# Properties predicted by machine learning for real and hypothetical materials (not simulated directly)

ML-r²SCAN run on trigonal PrAlSi₅Ni₁₃ (space group #156) finished: Drude plasma frequency = 2.73 eV
ML-r²SCAN+rVV10 run on tetragonal AlInAs₂(100) [zincblende (110)]/cubic Si(100) junction (remark: this method failed a lab check) finished: work of separation = 1.64 J m⁻²
ML-r²SCAN+rVV10 run on amorphous Ta61Nb21Co12La6 oxide (remark: a learned potential made the glass) finished: gravimetric density = 6.63 g/cm³
ML-HSE run on rhombohedral LaCu₄As₂ (space group #166) finished: estimated bandgap = 0.00 eV
ML-r²SCAN run on tetragonal AcOBr (space group #129) finished: estimated bandgap = 4.69 eV
ML-r²SCAN+rVV10 run on monoclinic MoO₂(010)/trigonal BaMg₂Sb₂(0001) junction (remark: this method failed a lab check) finished: work of separation = 0.97 J m⁻²
ML-r²SCAN+rVV10 run on YAlO₃(001)–Ir(001) interface (remark: this method failed a lab check) finished: work of separation = 1.99 J m⁻²
ML-HSE run on GdRhIn (space group P-62m) finished: estimated bandgap = 0.00 eV
ML-r²SCAN run on cubic Ba₂CaH₆ (space group #225) finished: formation enthalpy = -0.62 eV per atom
ML-HSE06 + spin-orbit coupling run on InAs0.75Sb0.25/In0.1875Ga0.8125As0.0625P0.125Sb0.8125 on InP(001) (remark: this method failed a lab check) finished: band offset CBM(second layer) − CBM(first layer) = 0.76 eV
ML-r²SCAN run on CaMnRuGe2 (space group I-4m2) finished: Drude plasma frequency = 3.06 eV
ML-r²SCAN run on film of TaCr₂ on c-BN(001) finished: specific interfacial energy = 3.77 J m⁻²
ML-r²SCAN with hybrid band edges run on GaP–amorphous Pr₂O₃ interface (remark: a learned potential made the glass; this method failed a lab check; 4f levels left out) finished: band offset CBM(insulator) − CBM(semiconductor) = 1.09 eV
ML-r²SCAN+rVV10 with HSE06 band edges run on tetragonal ThOSe(001) covered by orthorhombic Mo₂C(010) (remark: this method failed a lab check) finished: electron barrier height = -0.18 eV
ML-r²SCAN+rVV10 run on CoPtTe₄ homobilayer (remark: this method failed a lab check) finished: work of separation = 0.720 J m⁻²
ML-r²SCAN run on Sr2BiO2(AsO4) (space group Cmc21), Bi and Sr on each other's sites, charge: 0 finished: energy cost of swapping two nearby atoms = 0.92 eV
ML-r²SCAN+rVV10 run on In3AsS3 (space group Cm) finished: hole effective mass mh* = 0.82 mₑ
ML-r²SCAN+rVV10, averaged at 300 K run on trigonal Cs₂K₃NaPr₂Sb₄O₁₂ (space group #164) finished: ⟨mh*⟩ = 2.11 mₑ
ML-r²SCAN on a learned potential's paths run on Ba2SnO4 (space group Imma), O migration by the vacancy mechanism, charge: -2, path: the easiest finished: migration barrier = 0.40 eV
ML-r²SCAN run on crystalline Zr₃Mg/amorphous ZrO₂ interface (remark: a learned potential made the glass; this method failed a lab check) finished: metal gate effective work function = 3.55 eV
ML-GGA-PBEsol run on tetragonal Tc₅Cu₃ (112) (space group #140) finished: WF = 4.62 eV
ML-HSE run on orthorhombic BaCuScTe₃ (110) (space group #63), from the bulk band edges finished: ionization potential = 4.40 eV
ML-r²SCAN+rVV10 run on monoclinic C₂H₈BiGeNS₄ (space group #4) finished: formation enthalpy = -0.31 eV per atom
ML-r²SCAN run on AlPt on amorphous SiO2 (remark: a learned potential made the glass) finished: ideal work of separation with unrelaxed surfaces = 0.71 J m⁻²